formula	symmetry	system	theory	remark	result
ZrO2 with a crystalline Ta3HfC4 metal gate	-	-	ML-DFT (r2SCAN)	a learned potential made the glass	unrelaxed work of separation 2.2 J m-2
A15 W	-	dilute Ho solute	ML-DFT (r2SCAN)	-	ΔH_sol (elemental solute reference) 2.6 eV
Sc2Zn2CdGe2PtO12	P-1, no. 2	-	ML-DFT (r2SCAN)	-	compression modulus 152 GPa
Pd (001) deposited on MoB2 (10−14)	-	-	ML-r²SCAN+rVV10	this method failed a lab check	ideal work of separation 4.1 J m-2